compound; symmetry; system; functional; barrier height for migration [eV]
CaZnO2; P4/mmm; Ca migration by the vacancy mechanism, charge: 2, path: the easiest; ML-r²SCAN on a learned potential's paths; 1.1